K-terminated KMgF3 (001)–Zn (0001) interface
functional: ML-r²SCAN+rVV10 with HSE06 band edges
Schottky barrier Φ_n: 4.86 eV

KNb0.5Sb0.5O3/Sr0.5Ca0.5SnO3 on LaScO3(001)
functional: an ML model of a dielectric-dependent hybrid with spin–orbit coupling
remark: this method failed a lab check
conduction band discontinuity ΔE_c (positive if higher in Sr0.5Ca0.5SnO3): -0.11 eV

C16H17BrF3Zn [P-1]
functional: ML-r²SCAN+rVV10
hole mass: 8.1 m_0

1L MoSi2N4 supported on Sc (10-10)
functional: ML-r²SCAN+rVV10
rigid work of separation: 0.48 J/m²

WSi2 on InAlAs2 (110)
functional: ML-r2SCAN
specific interface energy γ_i: 1.96 J/m²

NiTi(PO4)2 [R3], (10-14) surface
functional: ML-r²SCAN+U
surface energy per unit area: 0.80 J/m²

FrMnO4 [Pnma]
functional: ML-HSE06
predicted band gap E_g: 3.71 eV

Mg2FeSbO6 [R3]
functional: ML-r²SCAN+U
remark: without LO-TO splitting
maximum zone-center phonon frequency (no LO-TO splitting): 708 cm-1

Bi15SbSe22S2 [P-62m], (10-10) facet, from the bulk band edges
functional: ML-HSE06
valence band maximum below the vacuum level: 5.55 eV

AlCo4PtRh2C2 [R-3m]
functional: ML-r2SCAN
modulus of rigidity: 99 GPa

1L BiOCl supported on In (101)
functional: ML-r²SCAN+rVV10
rigid work of separation: 0.29 J/m²

amorphous Ga7Te73Se20
functional: ML-r²SCAN+rVV10
remark: a learned potential made the glass
Young's modulus: 19.4 GPa

LiZr2Rh2CuPbCo [R3m]
functional: ML-HSE06
predicted band gap E_g: 0.00 eV

Sc3In5O12 [Ia-3d]
functional: ML-r²SCANh
high-frequency dielectric constant ε_∞: 4.24

ZnBeTe2 [Pmn21], (230) surface, from the bulk band edges
functional: ML-HSE06
valence band maximum below the vacuum level: 5.46 eV

La2Pd6H [Fm-3m]
functional: ML-r2SCAN
E_form: -0.79 eV per atom